Estimated by a model fitted to DFT

We ran estimated r2SCAN+rVV10 on Pmmn RuB2(001) on P-3m1 SrZn2P2(0001) (remark: this method failed a lab check: work of separation) and found that its work of separation is 2.32 J/m².
We ran estimated r2SCAN+rVV10 on the ZrIr₃(100)/LaH₂(110) interface and found that its work of separation is 2.52 J/m².
When the HfRu(100)/SnS₂(0001) interface is calculated with estimated r2SCAN+rVV10 (remark: this method failed a lab check: work of separation), the work of separation is 4.04 J/m².
We ran estimated r2SCAN+rVV10 on Pm-3m TbMg(110) on Cmcm BaPd(010) and found that its work of separation is 0.96 J/m².
We ran estimated r2SCAN+rVV10 on P63/mmc V2GaC(0001) on R-3c Al2O3(01-12) (remark: this method failed a lab check: work of separation) and found that its work of separation is 2.36 J/m².
We ran estimated r2SCAN+rVV10 on the Cd(0001)/Ba₃As₂O₈(0001) interface (remark: this method failed a lab check: work of separation) and found that its work of separation is 0.49 J/m².
We ran estimated r2SCAN+rVV10 on P21/m TaS3(10-2) on Fm-3m LaBi(100) and found that its work of separation is 0.71 J/m².
When the Co₂FeAl(100)/Cu₃VSe₄(100) interface is calculated with estimated r2SCAN+rVV10 (remark: this method failed a lab check: work of separation), the work of separation is 1.7 J/m².
We ran estimated r2SCAN+rVV10 on the TaSe₃(001)/TaP(101) interface and found that its work of separation is 1.16 J/m².
We ran estimated r2SCAN+rVV10 on the polar orthorhombic ZrO₂(210)/CuAlS₂(101) interface and found that its work of separation is 1.52 J/m².
We ran estimated r2SCAN+rVV10 on the ZrW₂(100)/Pd(111) interface and found that its work of separation is 5.6 J/m².
We ran estimated r2SCAN+rVV10 on the YGe₃(010)/SiC(110) [F-43m] interface (remark: this method failed a lab check: work of separation) and found that its work of separation is 2.79 J/m².
We ran estimated r2SCAN+rVV10 on the ZnTe(110)/Cu₂SiSe₃(010) interface and found that its work of separation is 0.22 J/m².
We ran estimated r2SCAN+rVV10 on the Nb₂AlC(10-10)/Tc(10-10) interface and found that its work of separation is 3.29 J/m².
We ran estimated r2SCAN+rVV10 on Pm-3n V3Sn(110) on P21/c Ba3As14(010) (remark: this method failed a lab check: work of separation) and found that its work of separation is 3.46 J/m².
When the MoN(10-10)/MoC(10-10) interface is calculated with estimated r2SCAN+rVV10, the work of separation is 4.27 J/m².
We ran estimated r2SCAN+rVV10 on the FeNi₃(111)/TbZn(100) interface and found that its work of separation is 3.77 J/m².
We ran estimated r2SCAN+rVV10 on the Rh(100)/V₃Ge(110) interface and found that its work of separation is 6.4 J/m².
We ran estimated r2SCAN+rVV10 on the LiTl(110)/Fe₄N(110) interface and found that its work of separation is 1.78 J/m².
We ran estimated r2SCAN+rVV10 on the CsCuO(010)/GdNbO₄(110) interface and found that its work of separation is 1.37 J/m².
We ran estimated r2SCAN+rVV10 on P4/nmm ZrSiS(001) on Im-3m Na(100) and found that its work of separation is 0.75 J/m².
We ran estimated r2SCAN+rVV10 on Pnnm PtO2(100) on P4/nmm SrHCl(001) and found that its work of separation is 0.56 J/m².
When the HfSe₃(10-1)/t-HfO₂(001) interface is calculated with estimated r2SCAN+rVV10, the work of separation is 0.82 J/m².
We ran estimated r2SCAN+rVV10 on the ScB₁₂(110)/BiI₃(01-12) interface (remark: this method failed a lab check: work of separation) and found that its work of separation is 1.18 J/m².